Surrogate-model predictions

Task: estimate the ML-r2SCAN+rVV10 result for α-Th(111) grown on cubic Ca(111).
Answer: work of separation 1.36 J/m²

Q: What does ML-r2SCAN+rVV10 give for Pt(111) on B-ended NbB2(0001) (aluminium diboride structure) (remark: this method has passed no lab check, and failed one on pairs that react)?
A: The work of separation is 4.05 J/m².